Q: What does ML-r2SCAN+rVV10 give for a-B-Si-P-O (cation ratio B:Si:P = 56:38:6) (remark: a learned potential made the glass)?
A: The energy of formation is -2.69 eV atom⁻¹.

Q: What does ML-r2SCAN+rVV10 give for amorphous S66Ba25Zr9 oxynitride with 20% N (remark: a learned potential made the glass)?
A: The energy of formation is -2.10 eV atom⁻¹.

Task: estimate the ML-r2SCAN+rVV10 result for amorphous zinc-germanium-selenium (31 at.% Zn, 30 at.% Ge and 39 at.% Se) (remark: a learned potential made the glass).
Answer: energy of formation -0.33 eV atom⁻¹

Q: What does ML-r2SCAN+rVV10 give for a-Al-Ta-Zn-O (cation ratio Al:Ta:Zn = 44:41:15) (remark: a learned potential made the glass)?
A: The energy of formation is -2.95 eV atom⁻¹.

Q: What does ML-r²SCAN give for amorphous iron-niobium-boron (46 at.% Fe, 10 at.% Nb and 44 at.% B) (remark: a learned potential made the glass)?
A: The energy of formation is -0.09 eV atom⁻¹.

Task: estimate the ML-r2SCAN+rVV10 result for amorphous Ge26Se61Te13 (remark: a learned potential made the glass).
Answer: energy of formation -0.14 eV atom⁻¹

Task: estimate the ML-r2SCAN+rVV10 result for amorphous lanthanum-gallium-tellurium (46 at.% La, 15 at.% Ga and 39 at.% Te) (remark: a learned potential made the glass).
Answer: energy of formation -1.19 eV atom⁻¹

Q: What does ML-r2SCAN+rVV10 give for amorphous germanium-antimony-tellurium (46 at.% Ge, 15 at.% Sb and 39 at.% Te) (remark: a learned potential made the glass)?
A: The energy of formation is 0.10 eV atom⁻¹.

Task: estimate the ML-r2SCAN+rVV10 result for a-Nb-Sr-Si-O (cation ratio Nb:Sr:Si = 40:33:27) (remark: a learned potential made the glass).
Answer: energy of formation -3.09 eV atom⁻¹

Q: What does ML-r2SCAN+rVV10 give for a-Nb-Ba-Ga-O (cation ratio Nb:Ba:Ga = 42:30:28) (remark: a learned potential made the glass)?
A: The energy of formation is -2.80 eV atom⁻¹.

Task: estimate the ML-r2SCAN+rVV10 result for amorphous Al81Si10B9 oxynitride with 44% N (remark: a learned potential made the glass).
Answer: energy of formation -2.26 eV atom⁻¹

Task: estimate the ML-r2SCAN+rVV10 result for a-Zr-Li-Bi-O (cation ratio Zr:Li:Bi = 73:15:12) (remark: a learned potential made the glass).
Answer: energy of formation -3.29 eV atom⁻¹